Calculated results with some random noise added

Q: What does approximate HSE06 give for a gallium–chlorine defect pair (Ga_Zr–Cl_O) in monoclinic ZrO2 (remark: the host may rearrange around Cl_O–Ga_Zr(+4); the host may rearrange around Cl_O(+3); the host may rearrange around Ga_Zr(+1))?
A: The binding energy (positive if they attract) (Cl_O(+3) + Ga_Zr(+1) → Cl_O–Ga_Zr(+4)) is 2.61 eV.

Task: estimate the approximate r2SCAN result for Au migration by the vacancy mechanism in TiN (Fm-3m) (rock-salt, on Ti's site, paired with a vacancy of Ti).
Answer: migration barrier (in all three dimensions) 3.95 eV